amorphous Hf50Si22Zr15Al13 oxide; ML-r²SCAN+rVV10 (remark: a learned potential made the glass); E_form: -3.47 eV atom⁻¹